ML estimates for real and hypothetical materials (not calculations)

hexagonal BaSrLaMg2Pt in P63mc by ML-r²SCAN+rVV10 => shear modulus 11.1 GPa
orthorhombic SrAuAl2 in Cmcm by ML-DFT (r2SCAN) => shear modulus 37.2 GPa
Ni4WB2P2 in C2/m by ML-DFT (PBEsol) => shear modulus 89 GPa
Tm3Sb in P42/n by ML-DFT (PBEsol) => shear modulus 32.4 GPa
monoclinic Ca3In2Se4 in C2/m by ML-DFT (r2SCAN) => shear modulus 21.1 GPa
monoclinic Zr2Ti2WC5 in C2/m by ML-DFT (r2SCAN) => shear modulus 202 GPa
tetragonal ThMgAu2Al in P4/nmm by ML-DFT (r2SCAN) => shear modulus 32.0 GPa
Mg3Ga6Co in P-62m by ML-DFT (r2SCAN) => shear modulus 30.9 GPa
monoclinic Ba3ZnIn3 in C2/m by ML-DFT (r2SCAN) => shear modulus 12.8 GPa
orthorhombic YAlSi2 in Amm2 by ML-DFT (r2SCAN) => shear modulus 55 GPa
afwillite (Ca3Si2O6(OH)2·2H2O) by ML-DFT (r2SCAN) => shear modulus 39.8 GPa
GaAl4As5 in I41/a by ML-r²SCAN+rVV10 => shear modulus 39.9 GPa